| Compound | Theory | Remark | Energy of formation [eV/atom] |
|---|---|---|---|
| a-S-Si-As (25 at.% Si and 5 at.% As, balance S) | ML-r2SCAN+D3 | a learned potential made the glass | -0.49 |